Estimates, from a fitted model

Columns: ML-estimated Debye temperature [kelvins]; ML-estimated highest zone-centre phonon frequency [cm-1]; ML-estimated melting point [K]
PrAs₂Fe₂ 289 264 1584
Te₆In₅Ge 161 184 871
tetragonal CeGdBi₅ (P4/mmm, #123) 139 134 1241
SrAl₀.₉₆Ga₀.₀₄Ge 254 366 1347
In₂NiO₄ 409 657 2030
Ti₂F₉ 337 756 465
BaAl₂As₂ 295 401 1655
AgAl₃As₂Te₂ 250 390 1393
Cu2CaO2 323 614 1578
Nb₃Si₃Ni₆Pt 353 419 1685
BaCu₂MnS₄ 262 387 1244
Sm₂Nb₅P 262 351 1758
cubic SrNBi (F-43m, #216) 189 579 1190
monoclinic Nb₂S₃ (P2₁/m, #11) 332 437 1702
Ca₅(In₂S₅)₂ 262 358 1374
MgGa₂Sn 231 212 556